Predictions of a model fitted to DFT.

ScZr2InN (space group P4/mmm), (110) surface / ML-r2SCAN+rVV10 / vacuum work function 3.17 eV
TiPt (space group Pmma), (101) surface / ML-r2SCAN / vacuum work function 4.11 eV
orthorhombic CeScSi3(130) surface (space group Cmcm, no. 63) / ML-r2SCAN / vacuum work function 3.83 eV
orthorhombic TiAu4(100) surface (space group Immm, no. 71) / ML-r2SCAN / vacuum work function 4.84 eV
cubic MgZrRhPt(311) surface (space group F-43m, no. 216) / ML-r2SCAN / vacuum work function 3.75 eV
monoclinic CaZn2Sn2(310) surface (space group C2/m, no. 12) / ML-r2SCAN / vacuum work function 4.09 eV
tetragonal Sr2RuTaO6(100) surface (space group I4/m, no. 87) / ML-r2SCAN / vacuum work function 4.16 eV
tetragonal Ni2MgAl(102) surface (space group P4/mmm, no. 123) / ML-r2SCAN / vacuum work function 4.42 eV